Task: estimate the ML-DFT-r2SCAN result for Ca<sub>5</sub>MgU<sub>2</sub>O<sub>12</sub> in Pca2<sub>1</sub>, #29.
Answer: estimated band gap 2.2 eV

Task: estimate the ML-DFT-r2SCAN result for TlAlO3 in Pnma.
Answer: estimated band gap 1.2 eV

Task: estimate the ML-DFT-r2SCAN result for Na5Te4 in Pmm2.
Answer: estimated band gap 0.0 eV

Task: estimate the ML-DFT-r2SCAN result for monoclinic Hf₂CoSrN₄ in C2/m.
Answer: estimated band gap 0.4 eV